Calculated results with some random noise added

| formula | symmetry | case | theory | remark | result |
|---|---|---|---|---|---|
| BN | P63/mmc | diffusing Ru interstitials carrying total charge +1, hexagonal, unpaired electrons: 1 | approximate r2SCAN | If the spin changes on the way, to 3 unpaired electrons, the barrier in r2SCAN could be as low as 1.15 eV; If the spin changes on the way, to 3 unpaired electrons, the barrier in HSE06 could be as low as 1.23 eV | diffusion barrier (within the (0 0 1) plane) 1.22 eV |
| Y2O3 | Ia-3 | In in interstitial configuration in the +1 charge state, bixbyite | approximate r2SCAN | - | hopping barrier for long-range diffusion (in all three dimensions) 0.68 eV |
| monoclinic HfO2 | P21/c | Zr on Hf's site next to Zr on Hf's site | approximate HSE06 | - | binding energy (positive if they attract) (between neutral defects) 0.45 eV |
| 2H-MoS2 | - | F at a S site paired with substitutional W on the Mo sublattice | approximate HSE06 | - | binding energy (positive if they attract) (F_S(0) + W_Mo(0) → F_S–W_Mo(0)) -0.36 eV |
| hafnon (HfSiO4) | - | B substituting for Si with a vacant O site as its nearest neighbour | approximate HSE06 | B_Si–v_O(-4) has rearranged away from the named sites; some electrons of B_Si–v_O(-4) may be the host's own; B_Si–v_O(-4) may not be converged | -1/-4 level relative to the VBM 7.01 eV |
| CuAu-I ordered InGaAs2 | - | 1NN complex of substitutional Zn on the Ga site with a vacancy left by a missing As atom, an ordered alloy | approximate HSE06 | - | depth of the +2/0 level below the CBM 0.76 eV |
| hexagonal La2O3 | - | F_O substitution paired with Zr in place of one La atom | approximate HSE06 | - | energy of the +1/0 transition below the conduction band bottom 1.39 eV |
| zinc-blende GaAs | F-43m | complex of In at a Ga site and Zn at a Ga site | approximate HSE06 | - | binding energy (positive if they attract) (Fermi level at the valence band's top) 0.2 eV |
| B3 AlAs | - | Te occupying one As site immediately neighbouring Be occupying one Al site | approximate HSE06 | - | binding energy when E_F lies at the conduction band's bottom 0.75 eV |
| wurtzite AlN | P63mc | Hf at a site normally held by Al as a nearest neighbour of the Li_Al substitutional defect | approximate HSE06 | - | thermodynamic charge transition level (0/-1) from the valence band 1.6 eV |
| bixbyite In2O3 | Ia-3 | Si_In substitutional defect and one Ge atom in place of a host In atom side by side | approximate HSE06 | - | binding energy for E_F pinned at the conduction band's bottom -0.01 eV |
| 4H-SiC | P63mc | chlorine in place of one carbon atom paired with gallium at a silicon site | approximate HSE06 | - | binding energy (positive if they attract) (Cl_C(+3) + Ga_Si(-1) → Cl_C–Ga_Si(+2)) 2.08 eV |
| alpha-quartz GeO2 | P3121 | Ge monovacancy immediately neighbouring the O vacancy | approximate HSE06 | the host may rearrange around v_Ge–v_O(-4); v_Ge–v_O(-4) may not be converged; v_Ge–v_O can rearrange into a lower defect; v_Ge(-4) may not be converged; v_Ge can rearrange into a lower defect | complex binding energy, v_Ge(-4) + v_O(0) → v_Ge–v_O(-4) 1.12 eV |
| zinc-blende CdTe | F-43m | As on the Te site paired with a V_Te vacancy | approximate HSE06 | the host may rearrange around As_Te–v_Te(-1) | position of the +1/-1 level above the VBM 1.8 eV |
| rutile SnO2 | P42/mnm | vacancy on the O site | approximate HSE06 | - | +1/0 level, VBM-referenced 2.76 eV |
| tetragonal SrTiO3 | I4/mcm | vacancy of Sr next to a vacancy of Sr | approximate HSE06 | sensitive to the host's soft mode; the perfect host can distort, which the reference lacks; the host may rearrange around v_Sr–v_Sr(-1); v_Sr–v_Sr(-4) may not be converged | ε(-1/-4) − E_V 0.72 eV |
| Ga2O3 | - | Ge interstitial in the +4 charge state, β-phase | approximate HSE06 | In r2SCAN a form with the displaced host atom further from the guest, or the host further rearranged, lies up to 0.1 eV below the lowest compact form | diffusion barrier (along [0 0 1]) 1.22 eV |
| alpha-quartz SiO2 | P3221 | Na interstitial immediately neighbouring substitutional C on the Si site | approximate HSE06 | the host may rearrange around C_Si–Na_i(-1); C_Si–Na_i can rearrange into a lower defect | (0/-1) level measured from the valence band maximum 6.34 eV |
| wurtzite GaN | - | P_N-S_N complex | approximate HSE06 | - | pair binding energy (P_N(0) + S_N(+1) → P_N–S_N(+1)) -0.77 eV |
| InGaZnO4 | P2/m | interstitial F immediately neighbouring N occupying one O site, an ordered alloy | approximate HSE06 | N_O–F_i can rearrange into a lower defect | -1/-2 transition level relative to the CBM (downward) 0.08 eV |
| orthorhombic Si2N2O | - | 1NN complex of the P-on-Si substitution with the F_O substitutional defect | approximate HSE06 | - | +1/0 transition level relative to the CBM (downward) 4.95 eV |
| cubic BAs | - | 1NN complex of the As_B substitutional defect with Si occupying one B site | approximate HSE06 | - | binding energy (positive if they attract) (As_B(0) + Si_B(+1) + e⁻ → As_B–Si_B(0)) -0.08 eV |
| silicon | - | Sn_Si-Co_i pair | approximate HSE06 | - | reaction energy gain for Sn_Si(0) + Co_i(+1) → Sn_Si–Co_i(+1) -0.27 eV |
| B4 ZnO | - | Sn substituting for Zn next to a Sn atom occupying a Zn site | approximate HSE06 | Sn_Zn–Sn_Zn(+4) may not be converged | ε(+4/+2) above the valence band maximum 1.46 eV |